Machine-learning estimates, not calculations

ML-predicted r2SCAN+rVV10 predicts that tetragonal TmOI (001)/cubic CsF (100) has a separation work of 0.2 J/m². ML-predicted r2SCAN+rVV10 gives P21/m MoTe2(001) on Immm CsS(011) (remark: this method failed a lab check: work of separation) a separation work of 0.28 J/m². ML-predicted r2SCAN+rVV10 predicts that Sr(001) on BaSO4(100) (baryte structure) (remark: this method failed a lab check: a work of adhesion's change between two substrates) has an ideal work of separation (W_sep) of 0.9 J/m². ML-predicted r2SCAN+rVV10 gives tetragonal Sn (100)/rhombohedral Ni3Se2 (01-12) a separation work of 0.72 J/m². ML-predicted r2SCAN+rVV10 predicts that Al (001) in contact with polar orthorhombic hafnia-type ZrO2 (110) (remark: this method failed a lab check: a work of adhesion's change between two substrates) has an ideal work of separation (W_sep) of 1.55 J/m². ML-predicted r2SCAN+rVV10 gives hcp Lu (10-10)/cubic RbAu (100) (remark: this method failed a lab check: work of separation) a separation work of 1.64 J/m². ML-predicted r2SCAN+rVV10 gives P-3m1 Ti2O(0001) on P42/mnm RuO2(100) a separation work of 6.98 J/m². ML-predicted r2SCAN+rVV10 gives Ni (111) in contact with rutile-type TiO2 (110) (remark: this method failed a lab check: a work of adhesion's change between two substrates) an ideal work of separation (W_sep) of 1.49 J/m². ML-predicted r2SCAN+rVV10 gives perovskite LaRhO3 (110)/wurtzite-derived Mg2PN3 (100) a separation work of 2.17 J/m². ML-predicted r2SCAN+rVV10 gives orthorhombic VB (010)/fcc Ni (100) a separation work of 5.57 J/m². ML-predicted r2SCAN+rVV10 gives P21/m Ir4Si5(001) on Pm-3n Mo3Si(111) a separation work of 4.84 J/m². ML-predicted r2SCAN+rVV10 predicts that tetragonal Hf3Si2 (110)/hexagonal Co (10-10) has a separation work of 4.39 J/m².